A fitted model's guesses for possibly hypothetical materials:

| compound | space group | case | method | remark | result |
|---|---|---|---|---|---|
| a-(TiO2)0.42(GeO2)0.35(SiO2)0.23 | - | - | ML-r²SCAN+rVV10 | a learned potential made the glass | density 3.4 g cm⁻³ |
| K3BP3 | Pnma | K on B's site | ML-HSE06 hybrid DFT | further charges may be stable | trap level E_t − E_v (+1/0) 0.6 eV |
| Nd6Zr15Tl3N13 | P21/c | - | ML-r2SCAN meta-GGA | - | E_form -1.4 eV per atom |
| Fe77Sc7B16 amorphous alloy (at.%) | - | - | ML-r2SCAN meta-GGA | a learned potential made the glass | density 6.9 g cm⁻³ |
| W3UCs2O12 | P2/m | - | ML-r²SCAN+U | - | E_form -2.6 eV per atom |
| In | I4/mmm | dilute-limit Ru incorporation | ML-r2SCAN meta-GGA | - | solution enthalpy referenced to the pure solute element 1.3 eV |
| Ca2CdF6 | Cmc21 | temperature: 300 | ML-r2SCAN meta-GGA | - | isotopically pure average lattice thermal conductivity at 300 K (r2SCAN, BTE) 2.2 W/m·K |
| ReLuRa2O6 | Fm-3m | - | ML-HSE06 hybrid DFT | - | estimated E_g 0.7 eV |